a-As₃₃Sc₉S₅₈ was studied in an ML model of a learned potential, where its mass per unit volume equals 3.01 g/cm3.
Within ML-HSE06 + spin-orbit coupling, the In₀.₅₆₂₅Al₀.₀₆₂₅Ga₀.₃₇₅As–In₀.₃₇₅Al₀.₆₂₅As₀.₅₆₂₅P₀.₄₃₇₅ heterointerface, pseudomorphic on In₀.₂₅Ga₀.₇₅As(001) (remark: this method failed a lab check) is found to have a CBM of In₀.₃₇₅Al₀.₆₂₅As₀.₅₆₂₅P₀.₄₃₇₅ relative to In₀.₅₆₂₅Al₀.₀₆₂₅Ga₀.₃₇₅As of 0.67 eV.